Machine-learning estimates, not calculations

anatase TiO2, first-neighbour pair formed by an extra Mn atom between lattice sites and Re on the Ti sublattice by surrogate HSE06 (remark: shallow levels aren't counted) -> transition level below conduction band (+2/+1) 0.45 eV
α-quartz SiO2 in P3221, I_O-N_i complex by ML-predicted HSE06 (remark: shallow levels aren't counted) -> E_C − ε(+3/+2) 7.77 eV